Values estimated by a neural network for real and hypothetical materials.

formula & method & remark & contact angle [degrees] \\
\hline
osmium (0001)/silica (100) (rutile structure) & ML-r2SCAN+rVV10 & this method failed a lab check & 152 \\
Pt3Sn (111)/platinum silicide (111) (MnP type) & ML-r2SCAN+rVV10 & this method failed a lab check & 46 \\
rhenium (0001)/cobalt disilicide (110) (fluorite type) & ML-r2SCAN+rVV10 & this method failed a lab check & 64 \\
tantalum (110)/lanthanum indate (100) (orthorhombic perovskite type) & ML-r2SCAN+rVV10 & this method failed a lab check & 83 \\
rhenium (0001)/TiO2-terminated strontium titanate (001) (cubic perovskite type) & ML-r2SCAN+rVV10 & this method failed a lab check & 116 \\
potassium (110)/titanium dioxide (110) (brookite structure) & ML-r2SCAN+rVV10 & this method failed a lab check & 0 \\
lead (111)/germanium dioxide (110) (rutile structure) & ML-r2SCAN+rVV10 & this method failed a lab check & 42 \\
CuAu (101)/C-terminated Ti3AlC (111) (antiperovskite type) & ML-r2SCAN+rVV10 & this method failed a lab check & 6 \\
Cu3Au (111)/TiSi-terminated pentatitanium trisilicide (10−11) (Mn5Si3 type) & ML-r2SCAN+rVV10 & this method failed a lab check & 27 \\
CuAu (101)/Ca-terminated calcium stannate (010) (orthorhombic perovskite type) & ML-r2SCAN+rVV10 & this method failed a lab check & 111 \\
tantalum (110)/niobium nitride (001) (rock salt type) & ML-r2SCAN+rVV10 & this method failed a lab check & 80 \\
gallium (010)/TiSi-terminated pentatitanium trisilicide (10−11) (Mn5Si3 type) & ML-r2SCAN+rVV10 & this method failed a lab check & 24 \\